| crystal | space group | method | energy of cohesion [eV per atom] |
|---|---|---|---|
| Cs2Cl | P-3m1 | ML-DFT-r2SCAN | 2.46 |